Output of a DFT surrogate for possibly hypothetical materials:

According to ML-r²SCAN, ZrRh3 deposited on GaAs(110) has an interfacial energy γ of 0.24 J m⁻². At the ML-r²SCAN level, Pt2Sn3 deposited on InP(001) shows an interfacial energy γ of 0.76 J m⁻². At the ML-r²SCAN level, V3Pd deposited on diamond(001) shows an interfacial energy γ of 3.29 J m⁻². According to ML-r²SCAN, TiAl deposited on 4H-SiC(0001) has an interfacial energy γ of 0.79 J m⁻². According to ML-r²SCAN, ScAg4 deposited on CdTe(001) has an interfacial energy γ of 0.13 J m⁻². At the ML-r²SCAN level, α-FeSi2 deposited on CdSe(0001) shows an interfacial energy γ of 1.64 J m⁻². According to ML-r²SCAN, Cr3Si deposited on SiGe(001) has an interfacial energy γ of 1.95 J m⁻². At the ML-r²SCAN level, NbNi3 deposited on InGaAs2(001) shows an interfacial energy γ of 0.89 J m⁻². At the ML-r²SCAN level, Nb6C5 deposited on CdS(0001) shows an interfacial energy γ of 0.19 J m⁻². At the ML-r²SCAN level, Sc5Pb3 deposited on CdTe(001) shows an interfacial energy γ of -0.59 J m⁻². At the ML-r²SCAN level, Cr3Ga on α-Ga2O3(0001) shows an interfacial energy γ of 1.91 J m⁻². At the ML-r²SCAN level, MgY deposited on c-BN(110) shows an interfacial energy γ of 2.07 J m⁻². At the ML-r²SCAN level, Ti on 4H-SiC(000-1) shows an interfacial energy γ of -1.45 J m⁻². At the ML-r²SCAN level, ScCo deposited on AlN(000-1) shows an interfacial energy γ of 1.90 J m⁻². At the ML-r²SCAN level, TiAl deposited on Ga2AsSb(001) shows an interfacial energy γ of 0.47 J m⁻². At the ML-r²SCAN level, TiC on AlGaAs2(001) shows an interfacial energy γ of 0.78 J m⁻². According to ML-r²SCAN, BeCu deposited on 6H-SiC(000-1) has an interfacial energy γ of 1.99 J m⁻². At the ML-r²SCAN level, V3Sn deposited on GaAs(001) shows an interfacial energy γ of 0.63 J m⁻². According to ML-r²SCAN, YIr on GaSb(110) has an interfacial energy γ of -0.16 J m⁻². At the ML-r²SCAN level, Rh2Ge on Si(001), with segregated Bi shows an interfacial energy γ of -0.16 J m⁻². According to ML-r²SCAN, Ni2Ga3 on Ge(001) has an interfacial energy γ of 1.06 J m⁻². According to ML-r²SCAN, LaOs2 deposited on InAlAs2(001) has an interfacial energy γ of -1.04 J m⁻². According to ML-r²SCAN, TiAl on InAs(110) has an interfacial energy γ of 0.39 J m⁻². At the ML-r²SCAN level, Y2Au on CdSe(000-1) shows an interfacial energy γ of -1.91 J m⁻². At the ML-r²SCAN level, Au2Ga on GaN(10-10) shows an interfacial energy γ of 0.88 J m⁻². At the ML-r²SCAN level, NbB2 deposited on InAlAs2(110) shows an interfacial energy γ of 1.38 J m⁻². According to ML-r²SCAN, Zr5Pb3 deposited on Si(110), with segregated Er has an interfacial energy γ of -0.41 J m⁻². According to ML-r²SCAN, YIr deposited on H-terminated diamond(001) has an interfacial energy γ of 1.36 J m⁻². According to ML-r²SCAN, HfGe deposited on CdTe(001) has an interfacial energy γ of 0.66 J m⁻². At the ML-r²SCAN level, Ir deposited on InP(001) shows an interfacial energy γ of 0.51 J m⁻². At the ML-r²SCAN level, Zr3In on AlGaSb2(110) shows an interfacial energy γ of 0.11 J m⁻². According to ML-r²SCAN, Zr3Cu4Si2 deposited on AlAs(001) has an interfacial energy γ of 0.58 J m⁻².